## IrSi/F-terminated diamond(100) Schottky contact
ML-DFT-r2SCAN results
interface energy: -2.20 J/m²

## TiB/ZnTe(001) Schottky contact
ML-DFT-r2SCAN results
interface energy: 1.35 J/m²

## ScRh3/CdTe(001) Schottky contact
ML-DFT-r2SCAN results
interface energy: 0.26 J/m²

## Re3B/AlSb(110) Schottky contact
ML-DFT-r2SCAN results
interface energy: 1.57 J/m²